an ML model of the study of adsorption in HSE06 (starting from r²SCAN's structures) predicts that the (1 0 1) Sr2Zn3Sc5 surface in Ibam, #72 has an O adsorption energy (HSE06) of -3.44 eV.
an ML model of the study of adsorption in HSE06 (starting from r²SCAN+rVV10's structures) gives the (1 0 0) YGaO3 surface in Pnma, #62 an O adsorption energy (HSE06) of 2.53 eV.
ML-BEEF-vdW, on RPBE's structures gives the (01-13) surface of WMoTeSeS2 in P3m1 an energy of adsorption Ead of oxygen at the BEEF-vdW level of -0.28 eV.
ML-r²SCAN gives the (11-21) LuPdAl surface in P-62m, #189 an E_ads(F) from r2SCAN of -2.74 eV.